Estimates from a network trained on simulations for known or invented materials (not first-principles results).

Gd3PdAlS7 (gadolinium palladium aluminum sulfide) (space group P63, hexagonal) by ML-r2SCAN and HSE06 => largest clamped film e31f 0.59 C/m²
B2MnSe2Te2 (space group C2, monoclinic) by ML-r2SCAN+rVV10 and r2SCAN => largest clamped film e31f 0.252 C/m²
CuGaF4 (copper gallium fluoride) (space group P-42c, tetragonal) by ML-r2SCAN => largest clamped film e31f 0.258 C/m²
CuGe2O7Sr2 (space group P-421m, tetragonal) by ML-r2SCAN+U and HSE06 => largest clamped film e31f 0.282 C/m²
Ba4Zr4O11 (space group Pm) by ML-r2SCAN => largest clamped film e31f 0.76 C/m²
Mg4ZnSe5 (space group R3m) by ML-r2SCAN+rVV10 and r2SCAN => largest clamped film e31f 0.234 C/m²
Gd3NiGaS7 (gadolinium nickel gallium sulfide) (space group P63, hexagonal) by ML-r2SCAN and HSE06 => largest clamped film e31f 0.47 C/m²
ZnFeCaBr5 (zinc iron calcium bromide) (space group P1, triclinic) by ML-r2SCAN+U and HSE06 => largest clamped film e31f 0.135 C/m²
Cu3PS2Se2 (space group Pmn21, orthorhombic) by ML-r2SCAN => largest clamped film e31f 0.131 C/m²
Ca4MnS5 (calcium manganese sulfide) (space group Imm2, orthorhombic) by ML-r2SCAN+rVV10 and r2SCAN => largest clamped film e31f 0.45 C/m²
AsHgS3Tl (space group F-43m, cubic) by ML-r2SCAN => largest clamped film e31f 0.43 C/m²
O7PSc3 (space group C2221, orthorhombic) by ML-r2SCAN => largest clamped film e31f 0.69 C/m²
GaLuO2 (space group P-4m2) by ML-r2SCAN+rVV10 and r2SCAN => largest clamped film e31f 0.67 C/m²
B2Se2Te2Zn (space group P1, triclinic) by ML-r2SCAN+rVV10 and r2SCAN => largest clamped film e31f 0.197 C/m²
ordered Fe4Si1.5Ge1.5O12 (space group I-43d, cubic) by ML-r2SCAN => largest clamped film e31f 0.196 C/m²
AsCa4OP (space group I4mm, tetragonal) by ML-r2SCAN => largest clamped film e31f 0.37 C/m²